Recall: the ML-estimated melting temperature T_m of CsSbRhF7 is 755 kelvins.
Similarly, the ML-estimated band gap of SrZrV2S8 is 1.92 eV.